ML-r2SCAN on a learned potential's paths gives Mo_i migration in cubic Mo (No. 229) (path: the easiest) a migration energy of 0.06 eV.
ML-r2SCAN gives trigonal Be2Br4CaN6Sr2 (No. 164) a predicted E_gap of 2.61 eV.
ML-r2SCAN predicts that orthorhombic As2Ge20Rh2RuTe4 (No. 61) has an effective mass of electrons of 0.228 m_e.
ML-RPBE predicts that a (11-23)-oriented rhombohedral Al3ErGe3 surface (No. 148) has a hydrogen adsorption energy calculated with the RPBE functional of 0.07 eV.